Read every value below as a machine-learned estimate of what the stated method would give, not as a calculation or measurement. Some random noise has been added.

For the segregation energy (dopant energy at the best interface site minus that inside the semiconductor) for the Cu/SiGe(110) interface with a single S interstitial (remark: an idealized interface), the surrogate r2SCAN value is -1.8 eV.
For the best-site segregation energy for the Co interstitial placed at the TiNi2Ga-on-SiGe(001) interface (remark: an idealized interface), the surrogate r2SCAN value is -2.2 eV.
Note on Ta at an interstitial site at the interface of SiGe(001) with an overlayer of NiGe (remark: an idealized interface): dopant segregation energy with surrogate r2SCAN is -1.88 eV.
What does surrogate r2SCAN give for the segregation energy per dopant atom of a single Li interstitial at the plane of contact between Al (fcc) and Si(001) (remark: an idealized interface)? -0.79 eV.
For a system consisting of C occupying one Ge site where YRh5 meets Ge(111) (remark: an idealized interface), the surrogate r2SCAN best-site segregation energy (interface minus semiconductor interior) is -0.9 eV.
Evaluating the dopant segregation energy (positive if the dopant prefers the semiconductor interior to every interface site) for the B interstitial at the junction of Ru and Ge(111) (remark: an idealized interface) with surrogate r2SCAN gives -3.6 eV.
For Y3Si5 on Ge(111) with an interstitial Mo atom at the interface (remark: an idealized interface), we find the surrogate r2SCAN segregation energy (energy change on moving the dopant from inside the semiconductor to its most stable interface site) to be -2.7 eV.
When W at an interstitial site at the SiGe(001) face beneath a layer of Ca5Ge3 (relaxed from COD 1525750) (remark: an idealized interface) is treated with surrogate r2SCAN, the segregation energy per atom (most stable interface position minus a position inside the semiconductor) is -1.0 eV.
The surrogate r2SCAN result for the interfacial dopant segregation energy of an interface between TaSi2 and Ge(111) containing an interstitial Al atom (remark: an idealized interface) is about -2.82 eV.
Surrogate r2SCAN segregation energy (energy change on moving the dopant from inside the semiconductor to its most stable interface site) for an extra Al atom between lattice sites at the junction of HfGe2 and Si(001) (remark: an idealized interface): about -1.50 eV.
Surrogate r2SCAN predicts the segregation energy (energy change on moving the dopant from inside the semiconductor to its most stable interface site) for the Zr2Si/Ge(001) interface with H at an interstitial site (remark: an idealized interface) to be -1.3 eV.
Surrogate r2SCAN puts the bulk-to-interface segregation energy for a single Au interstitial at the interface that SiGe(001) forms with HfGe (remark: an idealized interface) at -2.6 eV.
For one Be atom in place of a host Ge atom at the interface of Gd5Si3 on Ge(111) (remark: an idealized interface), the dopant segregation energy (best interface site relative to the semiconductor interior, negative if the interface is preferred) at the surrogate r2SCAN level of theory is -0.8 eV.
For the Ni_i defect located at the Si(001)/Rh3Se8 boundary (remark: an idealized interface), the dopant segregation energy (best interface site relative to the semiconductor interior, negative if the interface is preferred) expected from surrogate r2SCAN is about -0.7 eV.
Entry for an interface between ReSi and Si(111) containing substitutional N (remark: an idealized interface): surrogate r2SCAN segregation energy (dopant energy at the best interface site minus that inside the semiconductor) = -1.2 eV.
The short answer is that the surrogate r2SCAN best-site segregation energy for the Li_i defect at the buried interface of Pt2Ge (Fe2P type)-covered Si(001) (remark: an idealized interface) is about -1.3 eV.
Going by surrogate r2SCAN, the interface segregation energy for B occupying one Si site at the interface between RhGa (relaxed from COD 1540930) and Si(111) (remark: an idealized interface) should be about -0.16 eV.
The table lists the surrogate r2SCAN segregation energy (final minus initial energy as the dopant leaves the semiconductor interior for the best interface site) for WB on Si(001) with the Co interstitial at the interface (remark: an idealized interface) as about -2.45 eV.
